# A fitted model's guesses for real and hypothetical materials (not calculations)

Compound  Space group  System  Functional  Remark  Result
Ni2VO4  No. 91  neutral vacant O site, oxygen-rich environment  ML-r²SCAN  -  E_f 4.17 eV
Sr2PdCu3As4  No. 115  -  ML-r²SCAN  -  enthalpy of formation -0.63 eV per atom
Pm-3m KZnF3(110) on Cmcm Ta3N5(110)  -  -  ML-r²SCAN+rVV10 with HSE06 band edges  -  ΔE_v (KZnF3 relative to Ta3N5) -3.05 eV
RuSn on amorphous SiO2  -  -  ML-r²SCAN  a learned potential made the glass; this method failed a lab check  Φ_m,eff 4.36 eV
C10H20O4  No. 28  -  ML-r²SCAN+rVV10, averaged at 300 K  -  direction-averaged hole mass 6.6 m_0
platinum dioxide (PtO2)  No. 136  -  ML-r²SCAN  -  electronic part of the relative permittivity at the r²SCAN level 11.8
Ta4Ti3SbSe4S  No. 99  -  ML-r²SCAN  -  plasma frequency 2.97 eV
(11-22)-oriented Y4MnS3 surface  No. 187  -  ML-r²SCAN  -  work function 2.95 eV